Crystal & Space group & Case & Theory & Remark & Result \\
\hline
interface of KTa$_{0.25}$Nb$_{0.75}$O$_{3}$ with KNbO$_{3}$ on Ba$_{0.5}$Ca$_{0.5}$Zr$_{0.25}$Hf$_{0.75}$O$_{3}$(001) & - & - & an ML model of a dielectric-dependent hybrid+SOC & this method failed a lab check & electron barrier from the first layer into the second -0.11 eV \\
RbLuO$_{2}$ (0001) [R$\bar{3}$m]/SnF$_{3}$ (111) [Fm$\bar{3}$m] interface & - & - & ML-r2SCAN+rVV10 with HSE06 band edges & - & valence offset (film less substrate) 1.96 eV \\
Na$_{2}$BO$_{2}$(OH) & #62 & - & ML-r2SCAN meta-GGA & - & hole mass 4.4 m_e \\
BaSb2F12 & P-1 & Te on F's site & ML-r2SCAN+rVV10 with HSE06 band edges & further charges may be stable & transition level above valence band (+1/0) 4.12 eV \\
Na$_{4}$Ca$_{2}$SiP$_{4}$ & #9 & - & ML-r2SCANh & - & static dielectric constant 12.6 \\
neodymium indium telluride (NdInTe$_{2}$) & #11 & - & ML-r2SCAN+rVV10 & - & mean lattice thermal conductivity with one isotope of each element at 300 K by the Boltzmann equation in r2SCAN 0.94 W/(m K) \\
ScAgSn & F-43m & - & ML-r2SCAN meta-GGA & - & formation energy -0.49 eV/atom \\
NiIn$_{4}$P$_{4}$Te & #160 & - & ML-HSE06 hybrid DFT & - & predicted band gap 0.20 eV \\